Surrogate-model predictions

## wurtzite ZnO, interstitial Mo carrying total charge +2
ML-predicted r2SCAN results
migration barrier: 1.08 eV

## Si, vacancy-mediated Sb_Si (V_Si partner) with charge 0, diamond-cubic
ML-predicted r2SCAN results
migration enthalpy: 1.3 eV